compound & space group & system & theory & remark & result \\
\hline
Pd(111) in contact with lithiophosphate-structured Li$_{3}$PO$_{4}$(110) & - & - & ML-r2SCAN+rVV10 with HSE06 band edges & - & n-type Schottky barrier height 5.2 eV \\
F-43m InAs(110) on C2/c ZrMo2O8(20-1) & - & - & ML-r2SCAN+rVV10 with HSE06 band edges & - & barrier height for holes going from InAs to ZrMo$_{2}$O$_{8}$ 3.4 eV \\
Ba$_{2}$Zn$_{4}$Ga$_{3}$Al & P$\bar{4}$m2 & (100)-oriented surface & ML-RPBE & - & RPBE adsorption energy of OH -1.2 eV \\
Fe$_{5}$Ru$_{4}$ & I4/mmm & neutral V$_{\mathrm{Fe}}$ defect, under iron-rich conditions & ML-DFT-r2SCAN & - & E$_{f}$ 1.9 eV \\
ZrPdO$_{4}$ & P2/c & (011)-oriented surface & ML-RPBE & - & RPBE adsorption energy of H -1.9 eV \\
La4Mn3Mo4PN3O & Fmmm & neutral O vacancy, O-rich & ML-DFT-r2SCAN & - & E$_{f}$ 5.6 eV \\
HfTa4MoAs6 & P3m1 & - & ML-DFT-PBEsol & - & formation energy per atom -0.6 eV atom⁻¹ \\
Ge$_{0.96875}$Si$_{0.03125}$/Ge$_{0.21875}$Si$_{0.78125}$ heterojunction on ZnSe(001) & - & - & ML-HSE06 + spin-orbit coupling & this method failed a lab check & barrier height for electrons going from Si$_{0.03125}$Ge$_{0.96875}$ to Si$_{0.78125}$Ge$_{0.21875}$ -0.5 eV \\
Y$_{2}$Li$_{2}$Se$_{3}$Te & Cm & - & ML-DFT-r2SCAN & - & low-frequency dielectric constant 15 \\
Si$_{0.15625}$Ge$_{0.71875}$Sn$_{0.125}$/Si heterojunction on Ge(001) & - & - & ML-HSE06 + spin-orbit coupling & this method failed a lab check & barrier height for electrons going from Si$_{0.15625}$Ge$_{0.71875}$Sn$_{0.125}$ to Si -0.8 eV \\
La3NdBi3MoO4 & I4/mmm & - & ML-DFT-r2SCAN & - & plasma frequency ω$_{p}$ 2.8 eV \\
amorphous As22Sb30Si3Te45 & - & - & ML-DFT-HSE06 & a learned potential made the glass & estimated band gap excluding tail states 1.3 eV \\
Ta2Cr3Zn & P63/mmc & (11-20) surface & ML-DFT-r2SCAN & - & surface energy 2.7 J/m^2 \\
ScF$_{3}$(100) (Pm$\bar{3}$m) with a PdCoO$_{2}$(0001) (R$\bar{3}$m) overlayer, coincidence cell 2 & - & - & ML-r2SCAN+rVV10 & this method failed a lab check & work of separation 1.1 J/m^2 \\
Y$_{2}$In$_{2}$RuPtAu$_{2}$ & Cmcm & - & ML-DFT-r2SCAN & - & intrinsic resistivity at 300 K 36 uOhm cm \\
Cu$_{3}$Au(111) in contact with HfO$_{2}$(001) (tetragonal zirconia type) & - & - & ML-r2SCAN+rVV10 & this method failed a lab check & work of separation 0.8 J/m^2 \\